According to ML-r²SCAN+rVV10, glassy (ZnO)0.655(P2O5)0.176(SiO2)0.133(Ga2O3)0.036 (remark: a learned potential made the glass) has an E of 71 GPa.
According to ML-DFT-r2SCAN, Y2Al4Pb3Ge (P-4m2) has a predicted E_gap of 0.00 eV.
At the ML-HSE06+SOC level, an InxGa1−xAs (x = 0.8125)/AlxGa1−xAs (x = 0.6875) heterostructure on GaAs(001) (remark: this method failed a lab check) shows a hole barrier from In0.8125Ga0.1875As into Al0.6875Ga0.3125As of 0.65 eV.
According to ML-DFT-r2SCAN, the (001) surface of CdZn7Te8O32 (C2) (from the bulk band edges) has an ionisation energy of 7.70 eV.
According to ML-r²SCAN+rVV10, Rb3NpSn2S6 (C2/m) has a Drude plasma energy ħΩ_p of 1.09 eV.
According to ML-r²SCAN+rVV10, Ta2Se/1L-GaSe has an unrelaxed work of adhesion of 0.28 J/m².
According to ML-DFT-r2SCAN, melt-quenched amorphous Fe51Co21B13C15 (remark: a learned potential made the glass) has a ΔEf of 0.15 eV per atom.
According to ML-r²SCAN+rVV10, glassy Zr0.89Y0.06Mg0.05O1.752N0.112 (remark: a learned potential made the glass) has a mass density ρm of 5.42 g cm⁻³.
At the ML-DFT-r2SCAN level, Y3IrC (Pm-3m) (remark: without LO-TO splitting) shows a highest phonon wavenumber at q = 0 (without LO–TO splitting) of 370 1/cm.
According to ML-r²SCAN with HSE06's shift, glassy Si0.83Zr0.17O0.762N0.825 (remark: a learned potential made the glass; this method failed a lab check) has a predicted optical gap E_opt from Tauc extrapolation of 3.75 eV.
According to ML-r²SCAN+U, MnZnGa4O9 (I-43m) has a predicted E_gap of 2.22 eV.
According to ML-DFT-r2SCAN, glassy (In2O3)0.342(HfO2)0.362(ZnO)0.295 (remark: a learned potential made the glass) has an ε(0) of 16.9.
According to ML-DFT-r2SCAN, KCoAs2O7 (P-1) has an ion-clamped dielectric constant of 3.66.
At the ML-DFT-r2SCAN level, Ba4GaIr2O10 (Cmc21) shows an isotropic average of the lattice thermal conductivity tensor at 300 K without isotopic disorder (phonon Boltzmann equation, r2SCAN meta-GGA) of 1.99 W m⁻¹ K⁻¹.
According to ML-DFT-HSE06, CuAgSnBiSe4 (Pmna) has a predicted E_gap of 0.00 eV.
At the ML-r²SCAN+rVV10 level, glassy Hf0.5Lu0.39Si0.11O1.547N0.172 (remark: a learned potential made the glass) shows a ΔEf of -3.46 eV per atom.
According to ML-DFT-r2SCAN, amorphous Si75Sc18La7 oxide (remark: a learned potential made the glass) has a formation energy E_f of -3.09 eV per atom.
According to ML-DD-r²SCANH, aluminum metaphosphate (Cc) has a predicted E_gap of 10.68 eV.
At the ML-RPBE level, the (110) surface of Ta2MoPb (P4/nmm) shows a ΔE_H (RPBE) of -0.70 eV.
At the ML-r²SCAN+rVV10 level, Tl2PbAt2Cl2 (I4/mmm) shows a hole effective mass mh* of 0.44 m₀.
At the ML-r²SCAN+rVV10 level, CaLu2HfSe6 (Cmcm) shows a hole effective mass mh* of 0.54 m₀.
According to ML-r²SCAN+rVV10, the (11-26) surface of NbZn3 (R-3m) has an electron work function of 4.37 eV.
According to ML-DFT-r2SCAN, the a-SiO2/a-HfO2 interface with Po–Lu oxide interlayer (cation ratio 75:25) (remark: a learned potential made the glass; this method failed a lab check; the HfO2 is largely crystalline) has a shift in threshold voltage of -0.772 V.
At the ML-r²SCAN+U level, RaSrYWO6 (P2) shows a predicted E_gap of 1.13 eV.
At the ML-RPBE level, the (01-18) surface of Mn3Ga4 (R-3m) shows a ΔE_N (RPBE) of -0.04 eV.
According to ML-DFT-r2SCAN, the (100) surface of Ag3ReO4Se (P213) has a γ_surf of 0.26 J/m².
According to ML-r²SCAN+rVV10, bilayer MgHBr (remark: this method failed a lab check) has a W_sep of 0.219 J/m².
At the ML-r²SCAN+rVV10 with HSE06 band edges level, the Hf-terminated SrHfO3(010)–Sb(0001) interface shows an electron Schottky barrier of 3.36 eV.
According to ML-DFT-r2SCAN, strontium hydride (Pnma) (T/K = 300) has a kL (no isotope scattering) of 9.3 W m⁻¹ K⁻¹.
According to an ML model of a dielectric-dependent hybrid+SOC, a LaAlO3/NaxAg1−xTaO3 (x = 0.5) heterostructure on SrTiO3(001) (remark: this method failed a lab check) has an electron barrier from LaAlO3 into Na0.5Ag0.5TaO3 of -1.47 eV.
At the ML-DFT-r2SCAN level, the Zn_Cu + Cu_Zn antisite pair in Y4Cu5Zn3 (Pm) (charge: 0) shows a formation energy of a close antisite pair of 0.06 eV.
According to ML-r²SCAN+rVV10, monolayer MoSe2 on Cd(0001) has an unrelaxed work of adhesion of 0.47 J/m².